ScS(100) [Fm-3m]/AlN(11-20) [P6$_3$mc] by ML-r2SCAN+rVV10 (remark: this method failed a lab check) => ideal work of separation 1.24 J m⁻²
InGaAs$_2$(001) [P-4m2] [zincblende (100)]/ThOTe(001) [P4/nmm] by ML-r2SCAN+rVV10 (remark: this method failed a lab check) => ideal work of separation 0.38 J m⁻²
P6/mmm LaCu2(10-11) on I4/mmm Mo(101) by ML-r2SCAN+rVV10 (remark: this method failed a lab check) => ideal work of separation 3.32 J m⁻²
P21/m MoTe2(001) on R-3m Bi(01-12), fit 4 by ML-r2SCAN+rVV10 (remark: this method failed a lab check) => ideal work of separation 0.38 J m⁻²
CaGa$_4$O$_7$(110) [C2/c]/InP(111)B [F-43m], lattice match 2 by ML-r2SCAN+rVV10 (remark: this method failed a lab check) => ideal work of separation 1.46 J m⁻²
GaSe(0001) [P-6m2]/ZnWO$_4$(110) [P2/c], lattice match 2 by ML-r2SCAN+rVV10 (remark: this method failed a lab check) => ideal work of separation 0.24 J m⁻²
Zr$_2$InN(0001) [P6$_3$/mmc]/CoF$_2$(101) [P4$_2$/mnm] by ML-r2SCAN+rVV10 (remark: this method failed a lab check) => ideal work of separation 2.75 J m⁻²
ScSi(111) [Cmcm]/Bi$_{12}$SiO$_{20}$(100) [I23] by ML-r2SCAN+rVV10 (remark: this method failed a lab check) => ideal work of separation 1.71 J m⁻²
P42/mnm MgH2(100) on P4/mmm PdHg(101) by ML-r2SCAN+rVV10 (remark: this method failed a lab check) => ideal work of separation 1.16 J m⁻²
MoTe$_2$(0001) [P6$_3$/mmc]/MoSe$_2$(0001) [P6$_3$/mmc] by ML-r2SCAN+rVV10 (remark: this method failed a lab check) => ideal work of separation 0.33 J m⁻²
MgS(100) [Fm-3m]/Nb$_2$AlC(0001) [P6$_3$/mmc] by ML-r2SCAN+rVV10 (remark: this method failed a lab check) => ideal work of separation 2.04 J m⁻²
PtGe$_2$(110) [Pnnm]/Cs$_2$PbCl$_6$(100) [Fm-3m] by ML-r2SCAN+rVV10 (remark: this method failed a lab check) => ideal work of separation 0.34 J m⁻²
Pm-3m TbMg(100) on R-3m PdCoO2(01-12), fit 3 by ML-r2SCAN+rVV10 (remark: this method failed a lab check) => ideal work of separation 3.68 J m⁻²
Amm2 BaTiO3(100) on Fm-3m SnTe(110) by ML-r2SCAN+rVV10 (remark: this method failed a lab check) => ideal work of separation 0.50 J m⁻²
Ba$_3$As$_2$O$_8$(0001) [R-3m]/Au(110) [Fm-3m], lattice match 2 by ML-r2SCAN+rVV10 (remark: this method failed a lab check) => ideal work of separation 0.67 J m⁻²
TlCl(110) [Pm-3m]/InSe(0001) [P6$_3$/mmc] by ML-r2SCAN+rVV10 (remark: this method failed a lab check) => ideal work of separation 0.25 J m⁻²
CaTiO$_3$(100) [Pnma]/Sb$_2$Se$_3$(100) [Pnma] by ML-r2SCAN+rVV10 (remark: this method failed a lab check) => ideal work of separation 0.39 J m⁻²
Nd$_2$O$_3$(0001) [P-3m1]/ZnGa$_2$Se$_4$(100) [I-4] by ML-r2SCAN+rVV10 (remark: this method failed a lab check) => ideal work of separation 0.30 J m⁻²
InAs(110) [F-43m]/ThOS(001) [P4/nmm] by ML-r2SCAN+rVV10 (remark: this method failed a lab check) => ideal work of separation 0.45 J m⁻²
C2/m TaSb2(001) on P-421m BaTe3(001) by ML-r2SCAN+rVV10 (remark: this method failed a lab check) => ideal work of separation 1.82 J m⁻²
SiO$_2$(10-10) [P3$_2$21]/Ca$_3$VN$_3$(010) [Cmcm] by ML-r2SCAN+rVV10 (remark: this method failed a lab check) => ideal work of separation 2.73 J m⁻²
Ni$_3$Ge(111) [Pm-3m]/Ga$_2$O$_3$(100) [C2/m] by ML-r2SCAN+rVV10 (remark: this method failed a lab check) => ideal work of separation 0.99 J m⁻²
Mo$_5$Si$_3$(100) [I4/mcm]/ScAs(100) [Fm-3m] by ML-r2SCAN+rVV10 (remark: this method failed a lab check) => ideal work of separation 2.28 J m⁻²
R32 Ni3Se2(10-11) on P-4m2 CdZnTe2(100) [zincblende (110)] by ML-r2SCAN+rVV10 (remark: this method failed a lab check) => ideal work of separation 0.46 J m⁻²
GdScO$_3$(110) [Pnma]/Bi(0001) [R-3m] by ML-r2SCAN+rVV10 (remark: this method failed a lab check) => ideal work of separation 0.50 J m⁻²
Pnma LaYO3(001) on Cmcm LaRh(010) by ML-r2SCAN+rVV10 (remark: this method failed a lab check) => ideal work of separation 1.47 J m⁻²
WSi$_2$(001) [I4/mmm]/InN(10-10) [P6$_3$mc] by ML-r2SCAN+rVV10 (remark: this method failed a lab check) => ideal work of separation 2.79 J m⁻²
SrO(100) [Fm-3m]/CdO(100) [Fm-3m] by ML-r2SCAN+rVV10 (remark: this method failed a lab check) => ideal work of separation 0.76 J m⁻²
Fm-3m Co(100) on I4/mcm Cr5B3(112) by ML-r2SCAN+rVV10 (remark: this method failed a lab check) => ideal work of separation 5.08 J m⁻²
NbBO$_4$(100) [I4$_1$/amd]/Ba$_4$Ta$_2$O$_9$(0001) [P6$_3$/m] by ML-r2SCAN+rVV10 (remark: this method failed a lab check) => ideal work of separation 0.30 J m⁻²
TlAgTe(101) [Pnma]/Sc$_3$InN(100) [Pm-3m] by ML-r2SCAN+rVV10 (remark: this method failed a lab check) => ideal work of separation 1.76 J m⁻²
ZnGa$_2$Se$_4$(001) [I-4]/ZnS(110) [F-43m] by ML-r2SCAN+rVV10 (remark: this method failed a lab check) => ideal work of separation 0.64 J m⁻²